A fitted model's guesses for materials that may not exist (not simulated directly):

Q: What does ML-r2SCAN, quasi-harmonic to first order give for AlRuMn (space group P3m1, #156)?
A: The mean linear thermal expansion coefficient at 300 K from r2SCAN is 9.7 ppm/°C.